glassy Ti₀.₅₄Mg₀.₄₂Sn₀.₀₄O₁.₅₈ by ML-r²SCAN+rVV10 (remark: a learned potential made the glass) -> Young's modulus 125 GPa
In₁₅Co₃AgTe₂ (I-42m) by ML-r²SCAN -> estimated band gap 0.00 eV
Y2AgIn16 (R3m) by ML-r²SCAN, quasi-harmonic to first order -> mean linear thermal expansion at 300 K by r2SCAN 20.4 10⁻⁶/K
La₄Sc₈As₉ (R-3m) by ML-r²SCAN+rVV10 -> bulk modulus 75 GPa
Ca₂ZrPtO₆ (P4mm), interchange of one Pt atom and one Zr atom, charge: 0 by ML-r²SCAN -> energy to exchange two nearby atoms 0.07 eV
B₀.₆Nb₀.₄O₁.₉/GaSb insulator-semiconductor interface by ML-r²SCAN with hybrid band edges (remark: a learned potential made the glass; this method failed a lab check) -> electron barrier 1.16 eV
Ba₆SbPt₂Cl₃ (Cmc2₁) by ML-HSE -> estimated band gap 0.48 eV
alpha-K₃NiO₂ by ML-r²SCAN -> hole mass 27.3 m_e
Ba₈Ca₇LaN₈ (P2₁/m) by ML-r²SCAN+rVV10 -> plasma frequency 1.39 eV
Rb₂As₂ZnS₅ (Pnma) by ML-r²SCAN+rVV10 -> hole mass 2.63 m_e
glassy Sn₀.₄₉Ge₀.₃₆S₀.₁₅ by ML-r²SCAN with HSE06's shift (remark: a learned potential made the glass; this method failed a lab check) -> estimated Tauc gap 0.27 eV
glassy Si₀.₄₅Zn₀.₂₈B₀.₂₇O₁.₅₈₅ by ML-r²SCAN with HSE06's shift (remark: a learned potential made the glass; this method failed a lab check) -> estimated Tauc gap 4.99 eV
bastnäsite (cerium carbonate fluoride) by ML-r²SCAN+U (remark: without LO-TO splitting) -> highest zone-center phonon frequency 1522 cm⁻¹
MgSr3Ti4O12 (P-1) by ML-HSE -> electronic permittivity 4.98
Nb₆TeSe₂(100) surface (C2/m) by ML-r²SCAN+rVV10 -> work function 4.01 eV
amorphous Ti56Pb44 oxide by ML-r²SCAN with HSE06's shift (remark: a learned potential made the glass; this method failed a lab check) -> estimated Tauc gap 3.54 eV